Estimated by a model fitted to DFT

I41/a SrMoO4 (101)/I4/mmm Bi2O2Se (112) junction
functional: ML-r²SCAN+rVV10
work of separation: 0.74 J m-2

Fm-3m LaSb(100) on I4/mmm NbGa3(112)
functional: ML-r²SCAN+rVV10
work of separation: 1.48 J m-2

Fm-3m Pt (111)/P21/m Ir4Si5 (100) junction
functional: ML-r²SCAN+rVV10
work of separation: 3.53 J m-2

V (110)/B-terminated MoB2 (0001) interface
functional: ML-r²SCAN+rVV10
remark: this method has passed no lab check, and failed one on pairs that react
work of separation: 6.09 J m-2